Estimated by a model fitted to DFT

Crystal	Symmetry	System	Theory	Remark	Result
β-SiC	-	complex of Te at the Si position and the F interstitial	ML-estimated HSE06	-	binding energy (energy released on pairing) for Te_{Si}²⁺ + F_{i}⁻ → (Te_{Si}-F_{i})⁺ 1.09 eV
HfO2	Pca21	Na on Hf's site next to interstitial C	ML-predicted HSE06	-	binding energy (energy released on pairing) for Na_{Hf}³⁻ + C_{i}²⁻ → (Na_{Hf}-C_{i})⁵⁻ -0.52 eV
zircon-type ZrSiO4	I41/amd	interstitial In diffusion, q=+3	estimated r2SCAN	-	migration barrier 0.37 eV
diamond-cubic C	Fd-3m	migration of the Se_{C}–v_{C} pair, q=-1	ML-r2SCAN	-	migration barrier 8.53 eV
diamond-cubic Ge	Fd-3m	complex of a substitutional N impurity and the Ge self-interstitial	ML-predicted HSE06	shallow levels aren't counted	E(+/-) - E_VBM 0.65 eV
wurtzite AlN	P63mc	Cd on Al's site next to Ti on Al's site	ML-estimated HSE06	-	binding energy (energy released on pairing) for neutral defects 3.35 eV
α-quartz SiO2	P3221	complex of Ge at the Si position and Sc at the Si position	ML-estimated HSE06	-	binding energy (energy released on pairing) for neutral defects 0.11 eV
h-BN	P63/mmc	complex of Be at the B position and the Cl interstitial	ML-HSE06	-	binding energy (energy released on pairing) for Be_{B}⁻ + Cl_{i}⁻ → (Be_{B}-Cl_{i})²⁻ 0.06 eV
monoclinic ZrO2	-	complex of N at the O position and the vanadium interstitial	ML-estimated HSE06	shallow levels aren't counted	E(+/0) - E_VBM 3.49 eV
rutile SnO2	P42/mnm	Mn on Sn's site next to Ta on Sn's site	ML-HSE06	-	binding energy (energy released on pairing) for Mn_{Sn}⁻ + Ta_{Sn}⁺ → (Mn_{Sn}-Ta_{Sn})⁰ 0.79 eV
B1 MgO	-	complex of Ag at the Mg position and Ge at the Mg position	ML-estimated HSE06	shallow levels aren't counted	E(-/2-) - E_VBM 6.4 eV
tetragonal SrTiO3	I4/mcm	P on Sr's site next to Sn on Sr's site	ML-HSE06	shallow levels aren't counted	E_CBM - E(+/-) 0.32 eV
zinc blende Si0.5Ge0.5	-	complex of As at the Si position and Bi at the Ge position, compositionally ordered alloy	ML-predicted HSE06	-	binding energy (energy released on pairing) for neutral defects 0.37 eV
rhombohedral LaAlO3	R-3c	interstitial H diffusion, q=+1	ML-estimated r2SCAN	-	migration barrier 0.81 eV
wurtzite ZnO	P63mc	C on Zn's site next to Sn on Zn's site	ML-estimated HSE06	-	binding energy (energy released on pairing) for Fermi energy at the conduction band edge 1.25 eV
sinoite (Si2N2O)	-	complex of Cu at the Si position and a missing Si atom	ML-estimated HSE06	shallow levels aren't counted	E(-/2-) - E_VBM 3 eV
HfZrO4	Pc	Mg on Hf's site next to Re on Hf's site, an ordered alloy	ML-predicted HSE06	-	binding energy (energy released on pairing) for Mg_{Hf}⁰ + Re_{Hf}³⁺ → (Mg_{Hf}-Re_{Hf})³⁺ 0.39 eV
β-Ga2O3	C2/m	interstitial Br diffusion, q=+3	estimated r2SCAN	-	migration barrier 0.73 eV
zinc-blende InP	F-43m	Mn on In's site next to interstitial Cr	surrogate HSE06	shallow levels aren't counted	E(+/0) - E_VBM 0.53 eV
Al2O3	R-3c	C migration by the vacancy mechanism, corundum, on O's site, paired with a vacancy of O, charge +2	ML-r2SCAN	-	migration barrier 2.65 eV
beta-Si3N4	-	complex of Mn at the Si position and O at the N position	ML-HSE06	-	binding energy (energy released on pairing) for Fermi energy at mid-gap 2.02 eV
anatase TiO2	I41/amd	complex of Al at the Ti position and the F interstitial	ML-estimated HSE06	-	binding energy (energy released on pairing) for Al_{Ti}⁻ + F_{i}⁻ → (Al_{Ti}-F_{i})²⁻ 0.07 eV
zinc blende GaAs	F-43m	complex of In at the Ga position and the F interstitial	ML-predicted HSE06	shallow levels aren't counted	E(+/-) - E_VBM 0.17 eV
garnet Y3Al5O12	Ia-3d	interstitial N diffusion, q=-3	ML-predicted r2SCAN	-	migration barrier 1.44 eV